Ti8O9N7 (Pmm2) / ML-DFT (r2SCAN) / B_0: 164 GPa